# ML estimates for materials that may not exist (not simulated directly)

ML-r2SCAN on a learned potential's paths run on Bi2Ca2O5 (P21/c, no. 14), Ca vacancy (Vac(Ca)) diffusion, ion charge: 2, path: the easiest finished: migration barrier = 1.16 eV
ML-r2SCAN meta-GGA run on YZrGa (P4/nmm), Zr and Ga on each other's sites, charge: 0 finished: ΔE for site exchange of a nearby atom pair = 1.88 eV
ML-HSE06 hybrid DFT run on Sr–Ge–O–N glass (28.8 at.% Sr, 16.2 at.% Ge, 42.9 at.% O and 12.1 at.% N) (remark: a learned potential made the glass) finished: estimated band gap Eg including band-tail states = 3.25 eV
ML-r2SCAN+rVV10 run on TaNbW (Fmm2) finished: bulk modulus B = 231 GPa